ML-r²SCAN+rVV10 gives the platinum ditelluride (0001)/lanthanum oxysulfide (0001) interface a dipole potential step across the interface of 0.34 eV.
ML-r²SCAN+rVV10 gives the zirconium diboride (0001)/hexagonal gallium nitride (10-10) interface a dipole potential step across the interface of 0.42 eV.
ML-r²SCAN+rVV10 gives the hexagonal gallium nitride (0001)A/SrN6(001) interface a dipole potential step across the interface of -0.06 eV.
ML-r²SCAN+rVV10 gives the ScRh3(100)/rhombohedral alumina(11-23) interface a dipole potential step across the interface of 1.01 eV.
ML-r²SCAN+rVV10 predicts that Pnnm InS(100) on P63mc ZnO(10-10) has a dipole potential step across the interface of 0.66 eV.
ML-r²SCAN+rVV10 gives P63/mmc MnAs(10-10) on C2/c Y2MoO6(100) a dipole potential step across the interface of 0.61 eV.
ML-r²SCAN+rVV10 gives Pmc21 AlInN2(010) [wurtzite (10-10)] on F-43m CdSe(110) a dipole potential step across the interface of -0.56 eV.
ML-r²SCAN+rVV10 predicts that Fm-3m Xe(111) on Amm2 BaTiO3(010) has a dipole potential step across the interface of -0.18 eV.
ML-r²SCAN+rVV10 gives the V2B3(010)/ScNiSb(100) interface a dipole potential step across the interface of 0.53 eV.
ML-r²SCAN+rVV10 predicts that the SrZnF4(101)/calcium metaborate (001) interface has a dipole potential step across the interface of 0.16 eV.
ML-r²SCAN+rVV10 gives Pnnm CaCl2(010) on Fm-3m NiO(100) a dipole potential step across the interface of 0.86 eV.
ML-r²SCAN+rVV10 predicts that the 4H silicon carbide (11-20)/gallium arsenide (110) interface has a dipole potential step across the interface of 0.53 eV.
ML-r²SCAN+rVV10 gives P6/mmm TaB2(10-12) on Im-3 IrP3(110) a dipole potential step across the interface of -0.63 eV.
ML-r²SCAN+rVV10 predicts that Pnnm CuSe2(010) on I41/amd HfSiO4(101) has a dipole potential step across the interface of -0.24 eV.
ML-r²SCAN+rVV10 predicts that the scandium(III) selenide (001)/ruthenium disulfide (100) interface, fit 2 has a dipole potential step across the interface of -0.11 eV.
ML-r²SCAN+rVV10 gives the bismuth selenide (0001)/Sr3P2O8(0001) interface a dipole potential step across the interface of 0.50 eV.